{"compound": "junction between NaSbO₃ and Ba₀.₅Sr₀.₅Zr₀.₂₅Sn₀.₇₅O₃, strained to KTaO₃ (001)", "method": "an ML model of a dielectric-dependent hybrid + spin-orbit coupling", "remark": "this method failed a lab check", "electron barrier from the first layer into the second [eV]": 2.60}
{"compound": "junction between β-(AlₓGa₁₋ₓ)₂O₃ (x = 0.375) and β-(InₓLu₁₋ₓ)₂O₃ (x = 0.125), strained to β-Ga₂O₃ (001)", "method": "an ML model of a dielectric-dependent hybrid + spin-orbit coupling", "remark": "this method failed a lab check", "electron barrier from the first layer into the second [eV]": 0.49}
{"compound": "junction between AgNbO₃ and KₓAg₁₋ₓNbO₃ (x = 0.5), strained to Sr₀.₅Ca₀.₅SnO₃ (001)", "method": "an ML model of a dielectric-dependent hybrid + spin-orbit coupling", "remark": "this method failed a lab check", "electron barrier from the first layer into the second [eV]": 0.06}
{"compound": "Sr0.5Pb0.5Zr0.75Ti0.25O3/Ba0.5Sr0.5HfO3 on SrHfO3(001)", "method": "an ML model of a dielectric-dependent hybrid + spin-orbit coupling", "remark": "this method failed a lab check", "electron barrier from the first layer into the second [eV]": 1.30}
{"compound": "β-Ga2O3/β-AlGaO3 on β-Al1.25In0.5Ga0.25O3(−201)", "method": "an ML model of a dielectric-dependent hybrid + spin-orbit coupling", "remark": "this method failed a lab check", "electron barrier from the first layer into the second [eV]": 0.82}
{"compound": "Ba0.5Sr0.5Zr0.25Hf0.75O3/Sr0.5Pb0.5Zr0.5Ge0.5O3 on YLuO3(001)", "method": "an ML model of a dielectric-dependent hybrid + spin-orbit coupling", "remark": "this method failed a lab check", "electron barrier from the first layer into the second [eV]": -0.40}
{"compound": "junction between LaAlₓSc₁₋ₓO₃ (x = 0.75) and CaZrO₃, strained to SrSnO₃ (001)", "method": "an ML model of a dielectric-dependent hybrid + spin-orbit coupling", "remark": "this method failed a lab check", "electron barrier from the first layer into the second [eV]": -0.24}
{"compound": "β-Al0.75In0.5Ga0.75O3/β-Al1.25In0.5Ga0.25O3 on β-Ga2O3(001)", "method": "an ML model of a dielectric-dependent hybrid + spin-orbit coupling", "remark": "this method failed a lab check", "electron barrier from the first layer into the second [eV]": 0.40}
{"compound": "junction between β-Al₁.₅In₀.₂₅Ga₀.₂₅O₃ and β-Al₀.₇₅In₀.₅Ga₀.₇₅O₃, strained to β-Ga₂O₃ (001)", "method": "an ML model of a dielectric-dependent hybrid + spin-orbit coupling", "remark": "this method failed a lab check", "electron barrier from the first layer into the second [eV]": -0.81}
{"compound": "junction between KₓNa₁₋ₓTaO₃ (x = 0.5) and LaₓBi₁₋ₓInO₃ (x = 0.5), strained to BaSnO₃ (001)", "method": "an ML model of a dielectric-dependent hybrid + spin-orbit coupling", "remark": "this method failed a lab check", "electron barrier from the first layer into the second [eV]": 0.99}
{"compound": "KTaO3/Na0.5Ag0.5TaO3 on SrTiO3(001)", "method": "an ML model of a dielectric-dependent hybrid + spin-orbit coupling", "remark": "this method failed a lab check", "electron barrier from the first layer into the second [eV]": 0.34}
{"compound": "β-Al1.25Ga0.75O3/β-Al0.25In0.25Ga1.5O3 on β-Al0.25In0.25Ga1.5O3(−201)", "method": "an ML model of a dielectric-dependent hybrid + spin-orbit coupling", "remark": "this method failed a lab check", "electron barrier from the first layer into the second [eV]": -0.87}
{"compound": "PbTiO3/LaScO3 on GdScO3(001)", "method": "an ML model of a dielectric-dependent hybrid + spin-orbit coupling", "remark": "this method failed a lab check", "electron barrier from the first layer into the second [eV]": 2.79}
{"compound": "β-Al1.25In0.5Ga0.25O3/β-Al0.75In0.25GaO3 on β-Al0.75Ga1.25O3(010)", "method": "an ML model of a dielectric-dependent hybrid + spin-orbit coupling", "remark": "this method failed a lab check", "electron barrier from the first layer into the second [eV]": 0.17}
{"compound": "Sr0.5Pb0.5Hf0.75Sn0.25O3/Sr0.5Pb0.5HfO3 on Ba0.5Ca0.5HfO3(001)", "method": "an ML model of a dielectric-dependent hybrid + spin-orbit coupling", "remark": "this method failed a lab check", "electron barrier from the first layer into the second [eV]": 0.07}
{"compound": "junction between SrZrₓGe₁₋ₓO₃ (x = 0.25) and KTaₓNb₁₋ₓO₃ (x = 0.5), strained to SrTiO₃ (001)", "method": "an ML model of a dielectric-dependent hybrid + spin-orbit coupling", "remark": "this method failed a lab check", "electron barrier from the first layer into the second [eV]": -1.50}
{"compound": "junction between β-(InₓGa₁₋ₓ)₂O₃ (x = 0.25) and β-AlGaO₃, strained to β-Al₁.₂₅Ga₀.₇₅O₃ (001)", "method": "an ML model of a dielectric-dependent hybrid + spin-orbit coupling", "remark": "this method failed a lab check", "electron barrier from the first layer into the second [eV]": 1.49}
{"compound": "junction between AgNbO₃ and Ba₀.₅Sr₀.₅Hf₀.₂₅Ti₀.₇₅O₃, strained to K₀.₅Na₀.₅Ta₀.₇₅Nb₀.₂₅O₃ (001)", "method": "an ML model of a dielectric-dependent hybrid + spin-orbit coupling", "remark": "this method failed a lab check", "electron barrier from the first layer into the second [eV]": 0.59}
{"compound": "La0.5Y0.5CoO3/CaHfO3 on LaGaO3(001)", "method": "an ML model of a dielectric-dependent hybrid + spin-orbit coupling", "remark": "this method failed a lab check", "electron barrier from the first layer into the second [eV]": 1.76}
{"compound": "junction between PbZrₓTi₁₋ₓO₃ (x = 0.25) and PbSnO₃, strained to LaAl₀.₂₅Sc₀.₇₅O₃ (001)", "method": "an ML model of a dielectric-dependent hybrid + spin-orbit coupling", "remark": "this method failed a lab check", "electron barrier from the first layer into the second [eV]": 0.27}
{"compound": "junction between NaNbO₃ and KTaₓNb₁₋ₓO₃ (x = 0.5), strained to SrTiO₃ (001)", "method": "an ML model of a dielectric-dependent hybrid + spin-orbit coupling", "remark": "this method failed a lab check", "electron barrier from the first layer into the second [eV]": -0.10}
{"compound": "junction between β-Al₁.₂₅In₀.₂₅Ga₀.₅O₃ and β-(AlₓGa₁₋ₓ)₂O₃ (x = 0.25), strained to β-Al₀.₅In₀.₂₅Ga₁.₂₅O₃ (010)", "method": "an ML model of a dielectric-dependent hybrid + spin-orbit coupling", "remark": "this method failed a lab check", "electron barrier from the first layer into the second [eV]": -0.27}
{"compound": "junction between NaTaₓNb₁₋ₓO₃ (x = 0.25) and SrTiₓGe₁₋ₓO₃ (x = 0.75), strained to La₀.₅Bi₀.₅GaO₃ (001)", "method": "an ML model of a dielectric-dependent hybrid + spin-orbit coupling", "remark": "this method failed a lab check", "electron barrier from the first layer into the second [eV]": 0.34}
{"compound": "junction between β-Al₁.₂₅In₀.₂₅Ga₀.₅O₃ and β-AlInₓGa₁₋ₓO₃ (x = 0.5), strained to β-Al₀.₂₅Ga₁.₇₅O₃ (001)", "method": "an ML model of a dielectric-dependent hybrid + spin-orbit coupling", "remark": "this method failed a lab check", "electron barrier from the first layer into the second [eV]": -0.55}